Values estimated by a neural network for possibly hypothetical materials:

According to ML-r²SCAN+rVV10, quasi-harmonic to first order, trigonal AgNbP₂S₆ [#163] has an average linear CTE at room temperature (r2SCAN) of 17.4 ppm/K.

At the ML-r2SCAN level, trigonal tantalum heminitride [#162] shows an average linear thermal expansion coefficient at room temperature of 5.1 ppm/K.

At the ML-r²SCAN+rVV10, quasi-harmonic to first order level, tetragonal Ge₂Mn₆Po₄Si [#85] shows an average linear CTE at room temperature (r2SCAN) of 15.8 ppm/K.

According to ML-r²SCAN, quasi-harmonic to first order, orthorhombic CeNi [#63] has an average linear CTE at room temperature (r2SCAN) of 10.7 ppm/K.

At the ML-r²SCAN, quasi-harmonic to first order level, monoclinic C₇Sc₁₀ [#12] shows an average linear CTE at room temperature (r2SCAN) of 7.5 ppm/K.

At the ML-r2SCAN level, Al3NbO6 [C2/m] shows an average linear thermal expansion coefficient at room temperature of 3.4 ppm/K.

According to ML-r²SCAN, quasi-harmonic to first order, cubic Al₂HfV [#225] has an average linear CTE at room temperature (r2SCAN) of 9.5 ppm/K.

At the ML-r2SCAN level, orthorhombic GeTi [#20] shows an average linear thermal expansion coefficient at room temperature of 11.3 ppm/K.

According to ML-r²SCAN, quasi-harmonic to first order, Zr6N5 [C2/m] has an average linear CTE at room temperature (r2SCAN) of 6.3 ppm/K.

According to ML-r2SCAN, monoclinic La₂₄O₆₀SnTi₁₁ [#6] has an average linear thermal expansion coefficient at room temperature of 7.9 ppm/K.

According to ML-r2SCAN, orthorhombic Bi₂O₁₁Pm₄Te [#55] has an average linear thermal expansion coefficient at room temperature of 7.2 ppm/K.

According to ML-r²SCAN, quasi-harmonic to first order, tetragonal CrS₂Te₂Ti [#136] has an average linear CTE at room temperature (r2SCAN) of 16.2 ppm/K.

According to ML-r2SCAN, Zn3CoSi2 [P-3m1] has an average linear thermal expansion coefficient at room temperature of 17.0 ppm/K.

At the ML-r2SCAN level, Ba3CaHf4As2N6 [P-1] shows an average linear thermal expansion coefficient at room temperature of 8.2 ppm/K.

According to ML-r²SCAN+U, orthorhombic CuF₄KRb [#63] has an average linear thermal expansion coefficient at room temperature of 25.8 ppm/K.

According to ML-r²SCAN, quasi-harmonic to first order, rhombohedral chromic fluoride [#167] has an average linear CTE at room temperature (r2SCAN) of 18.3 ppm/K.

According to ML-r2SCAN, cubic As₂NTi₆ [#225] has an average linear thermal expansion coefficient at room temperature of 8.3 ppm/K.

According to ML-r²SCAN, quasi-harmonic to first order, orthorhombic AuCu₁₀Hg₂₁Sn [#57] has an average linear CTE at room temperature (r2SCAN) of 23.5 ppm/K.

At the ML-r2SCAN level, Ba6Bi2AsN [P21/c] shows an average linear thermal expansion coefficient at room temperature of 14.2 ppm/K.

According to ML-r²SCAN, quasi-harmonic to first order, tetragonal GaO₆SbTi [#102] has an average linear CTE at room temperature (r2SCAN) of 5.4 ppm/K.

According to ML-r²SCAN, quasi-harmonic to first order, hexagonal zirconium(II) oxide [#189] has an average linear CTE at room temperature (r2SCAN) of 6.6 ppm/K.

At the ML-r²SCAN, quasi-harmonic to first order level, cubic BiCo₃In₂Sb [#221] shows an average linear CTE at room temperature (r2SCAN) of 16.2 ppm/K.

At the ML-r2SCAN level, monoclinic B₄Mn₆Sn₃Ta₃ [#5] shows an average linear thermal expansion coefficient at room temperature of 9.9 ppm/K.

At the ML-r2SCAN level, Y2FeAuC [P4/mmm] shows an average linear thermal expansion coefficient at room temperature of 8.6 ppm/K.

According to ML-r²SCAN, quasi-harmonic to first order, cubic C₄Nb₃W [#221] has an average linear CTE at room temperature (r2SCAN) of 6.8 ppm/K.

According to ML-r²SCAN+rVV10, quasi-harmonic to first order, hexagonal In₃Rh₂Sc₃ [#189] has an average linear CTE at room temperature (r2SCAN) of 12.1 ppm/K.

At the ML-r2SCAN level, MnSn15O32 [Fmmm] shows an average linear thermal expansion coefficient at room temperature of 4.0 ppm/K.

According to ML-r2SCAN, orthorhombic La₅Mn₇O₁₇Ti₄ [#41] has an average linear thermal expansion coefficient at room temperature of 9.6 ppm/K.

According to ML-r²SCAN+rVV10, quasi-harmonic to first order, La4InS3 [Pm-3m] has an average linear CTE at room temperature (r2SCAN) of 10.1 ppm/K.

According to ML-r²SCAN, quasi-harmonic to first order, orthorhombic MgMo₂O₄ [#58] has an average linear CTE at room temperature (r2SCAN) of 6.9 ppm/K.

At the ML-r²SCAN, quasi-harmonic to first order level, TiAg4 [I4/m] shows an average linear CTE at room temperature (r2SCAN) of 16.3 ppm/K.

At the ML-r²SCAN, quasi-harmonic to first order level, triclinic CaFeGe₃LiN₆ [#1] shows an average linear CTE at room temperature (r2SCAN) of 5.6 ppm/K.